Estimates, from a fitted model

For each compound: ML-estimated atomic volume [Å³]; ML-estimated Debye temperature [kelvins]
Ba3CuMo2O9: 13.86 350
H2C6Bi2BrCl: 18.01 180
NaMo2SiH4O9: 10.69 450
SnPb3O5 (P2_1): 16.93 210
Ti2VAsPH6O5: 10.10 430
H7BrO6: 9.95 290
Ca0.4Ba1.6Mn2Si2O9: 13.17 420
CSeBrF3: 19.59 150